* radium tantalum oxide RaTa2O6 (Fddd): ML-HSE06 ρ 8.2 g cm⁻³
* Zr6Al3Ga3Cu4Ir2 (P3m1): ML-r2SCAN visible light transmittance of a 10 nm film 21 %
* CaAl3O4(OH)3 (P21/c): ML-r2SCAN shifted to the HSE06 gap α_dir(589 nm) 0 per μm
* calcium gallium hydride CaGaH5 (P21/c), at 300 K: ML-r2SCAN anharmonic phonon line width in % of frequency (heat-capacity-weighted average) 6.2